{"compound": "Hf₅As₂N₃", "space_group": "R-3m", "method": "ML-DFT-r2SCAN", "universal anisotropy index (5G_V/GR + KV/KR − 6)": 0.41}
{"compound": "La2Co3Ir7Rh4", "space_group": "R-3", "method": "ML-DFT-r2SCAN", "universal anisotropy index (5G_V/GR + KV/KR − 6)": 0.42}
{"compound": "Ba₂La₄Co₉Rh₃", "space_group": "R-3m", "method": "ML-DFT-r2SCAN", "universal anisotropy index (5G_V/GR + KV/KR − 6)": 3.0}
{"compound": "Ba2LaFe3Cu3O12", "space_group": "P1", "method": "ML-r²SCAN+U", "universal anisotropy index (5G_V/GR + KV/KR − 6)": 0.236}
{"compound": "BaSiTeO₆", "space_group": "P1", "method": "ML-DFT-r2SCAN", "universal anisotropy index (5G_V/GR + KV/KR − 6)": 1.91}
{"compound": "Y3Mg2GaRu2Rh4", "space_group": "R3m", "method": "ML-DFT-r2SCAN", "universal anisotropy index (5G_V/GR + KV/KR − 6)": 0.215}
{"compound": "CuAg5Au2", "space_group": "Pbam", "method": "ML-DFT-r2SCAN", "universal anisotropy index (5G_V/GR + KV/KR − 6)": 1.17}
{"compound": "ScPt₂TaCu₄", "space_group": "P4/mmm", "method": "ML-DFT-r2SCAN", "universal anisotropy index (5G_V/GR + KV/KR − 6)": 2.35}
{"compound": "MgScTi3InBi3", "space_group": "P-6m2", "method": "ML-r²SCAN+rVV10", "universal anisotropy index (5G_V/GR + KV/KR − 6)": 0.34}
{"compound": "Ba₆Ni₂AuAg", "space_group": "R3", "method": "ML-DFT-r2SCAN", "universal anisotropy index (5G_V/GR + KV/KR − 6)": 0.246}
{"compound": "NdV2P2", "space_group": "Pmm2", "method": "ML-DFT-r2SCAN", "universal anisotropy index (5G_V/GR + KV/KR − 6)": 0.52}
{"compound": "Zr₉Co₇Bi₁₄", "space_group": "Fm-3m", "method": "ML-DFT-r2SCAN", "universal anisotropy index (5G_V/GR + KV/KR − 6)": 0.126}
{"compound": "Y3Cu21Ge9TeS14O14", "space_group": "P21/m", "method": "ML-DFT-r2SCAN", "universal anisotropy index (5G_V/GR + KV/KR − 6)": 0.57}
{"compound": "C12H34Cl2Ru4O2P2Pt", "space_group": "P-1", "method": "ML-r²SCAN+rVV10", "universal anisotropy index (5G_V/GR + KV/KR − 6)": 1.64}
{"compound": "Sb₂S₃", "space_group": "R-3m", "method": "ML-r²SCAN+rVV10", "universal anisotropy index (5G_V/GR + KV/KR − 6)": 2.02}
{"compound": "Si₃TeSe₈", "space_group": "R-3m", "method": "ML-r²SCAN+rVV10", "universal anisotropy index (5G_V/GR + KV/KR − 6)": 7.0}